Predictions of a model fitted to DFT for known or invented materials.

an ML model of a dielectric-dependent hybrid + spin-orbit coupling run on junction between PbHf0.25Ti0.75O3 and LaGa0.25Sc0.75O3 on LaGa0.5Y0.5O3(001) (remark: this method failed a lab check) finished: electron barrier from the first layer into the second layer = 2.99 eV